Estimated by a model fitted to DFT

surrogate r2SCAN+rVV10 gives P-3m1 La2O2Se(0001) on Pnma Sr2Si(100) a work of separation W_sep of 0.55 J m⁻².

surrogate r2SCAN+rVV10 gives hexagonal MnBi(10-10) on top of orthorhombic CuTe(001) a work of separation W_sep of 0.26 J m⁻².

surrogate r2SCAN+rVV10 gives Pt(111) on an YTaO4(−111) (M′-fergusonite structure) substrate (remark: this method failed a lab check: a work of adhesion's change between two substrates) a work of separation W_sep of 1.07 J m⁻².

surrogate r2SCAN+rVV10 gives cubic HfC(100) on top of hexagonal CaP(10-10) (remark: this method failed a lab check: work of separation) a work of separation W_sep of 1.2 J m⁻².

surrogate r2SCAN+rVV10 predicts that orthorhombic IrGe(001) on top of cubic LaH2(110) has a work of separation W_sep of 1.86 J m⁻².

surrogate r2SCAN+rVV10 gives cubic ThN(100) on top of tetragonal Ni2B(211) a work of separation W_sep of 3.17 J m⁻².

surrogate r2SCAN+rVV10 gives Fd-3m LaPt2(110) on P42/mnm MgSb2O6(100) (remark: this method failed a lab check: work of separation) a work of separation W_sep of 2.56 J m⁻².

surrogate r2SCAN+rVV10 predicts that cubic Cu(110) on top of cubic LiBr(100) (remark: this method failed a lab check: work of separation) has a work of separation W_sep of 0.51 J m⁻².

surrogate r2SCAN+rVV10 predicts that I-42d AgAlS2(101) on Immm RbO(001) has a work of separation W_sep of 0.36 J m⁻².

surrogate r2SCAN+rVV10 gives Pm-3m Fe4N(111) on P-31m Ta2N(11-2-1) a work of separation W_sep of 4.25 J m⁻².

surrogate r2SCAN+rVV10 gives tetragonal GdVO4(110) on top of orthorhombic AlGaN2(110) [wurtzite (10-10)] a work of separation W_sep of 1.46 J m⁻².

surrogate r2SCAN+rVV10 gives rhombohedral Ca2AsI(10-11) on top of monoclinic LuTaO4(010) a work of separation W_sep of 0.49 J m⁻².

surrogate r2SCAN+rVV10 gives TiSi2(010) [Fddd] on top of cubic Au(111) a work of separation W_sep of 2.47 J m⁻².

surrogate r2SCAN+rVV10 predicts that cubic Ag(111) on top of tetragonal CoSn2(101) has a work of separation W_sep of 1.68 J m⁻².

surrogate r2SCAN+rVV10 gives orthorhombic BaAg2(011) on top of tetragonal RuO2(110) a work of separation W_sep of 1.97 J m⁻².

surrogate r2SCAN+rVV10 predicts that I4/mmm Ba2SnO4(001) on Fm-3m Li2S(111) has a work of separation W_sep of 0.67 J m⁻².

surrogate r2SCAN+rVV10 gives hexagonal LiO(11-20) on top of cubic RbCaF3(110) a work of separation W_sep of 1.07 J m⁻².

surrogate r2SCAN+rVV10 gives tetragonal NbPd3(001) on top of orthorhombic YGe3(010) a work of separation W_sep of 4.83 J m⁻².

surrogate r2SCAN+rVV10 predicts that cubic Al(110) on top of rhombohedral RbLuSe2(11-20) (remark: this method failed a lab check: work of separation) has a work of separation W_sep of 0.64 J m⁻².

surrogate r2SCAN+rVV10 predicts that cubic V(100) on top of orthorhombic SrSn(111) has a work of separation W_sep of 2.04 J m⁻².

surrogate r2SCAN+rVV10 predicts that rhombohedral LaAlO3(11-20) on top of orthorhombic LaCrO3(100) has a work of separation W_sep of 3.58 J m⁻².

surrogate r2SCAN+rVV10 gives Pnma PtSi(011) on Pnma SrZnO2(100) (remark: this method failed a lab check: work of separation) a work of separation W_sep of 1.99 J m⁻².

surrogate r2SCAN+rVV10 gives rhombohedral NiS(02-21) on top of trigonal SrMg2N2(10-11) (remark: this method failed a lab check: work of separation) a work of separation W_sep of 1.09 J m⁻².

surrogate r2SCAN+rVV10 predicts that Pa-3 PdAs2(111) on Pm-3m Ni3Si(111) has a work of separation W_sep of 2.74 J m⁻².